ML-DFT (r2SCAN) predicts that the (100) Zn2CdTe3 surface in Cmc2_1, no. 36 has an ionisation energy of 5.57 eV.
ML-r2SCAN+rVV10 predicts that the (11-20) NbScN2 surface in P6_3/mmc, no. 194 has an ionisation energy of 3.68 eV.
ML-r2SCAN+U predicts that the (100) zircon VGdO4 surface has an ionisation energy of 7.57 eV.
ML-DFT (r2SCAN) predicts that the (121) orthorhombic InYO3 surface has an ionisation energy of 6.29 eV.
ML-DFT (r2SCAN) gives the (0001) RhCaIO6 surface in P-31c, no. 163 an ionisation energy of 4.25 eV.
ML-r2SCAN+rVV10 predicts that the (110) Ti2SrO5 surface in Cmcm, no. 63 has an ionisation energy of 6.06 eV.
ML-DFT (r2SCAN) gives the (100) NbAl3Li2O8 surface in P4_332, no. 212 an ionisation energy of 6.06 eV.
ML-DFT (r2SCAN) predicts that the (010) AgC3ON3 surface in Pbca, no. 61 has an ionisation energy of 6.33 eV.
ML-DFT (r2SCAN) predicts that the (112) C10H17ON surface in P4mm, no. 99 has an ionisation energy of 5.28 eV.
ML-r2SCAN+U gives the (01-12) surface of YBi2FeO6 in R3 an ionisation energy of 4.99 eV.
ML-r2SCAN+rVV10 gives the (010) AsTeCl surface in Pnma, no. 62 an ionisation energy of 5.83 eV.
ML-DFT (r2SCAN) predicts that the (100) surface of TaO(VO4) in Pnma has an ionisation energy of 8.58 eV.
ML-DFT (r2SCAN) predicts that the (01-12) surface of Ca4FeO6 in R-3c has an ionisation energy of 2.69 eV.
ML-DFT (r2SCAN) predicts that the (100) MoCa2O5 surface in C2/c, no. 15 has an ionisation energy of 5.35 eV.
ML-DFT (r2SCAN) predicts that the (0001) MgAs2O6 surface in P6_3/mcm, no. 193 has an ionisation energy of 6.64 eV.
ML-r2SCAN+rVV10 predicts that the (201) surface of LiMnO2 in P-1 has an ionisation energy of 4.42 eV.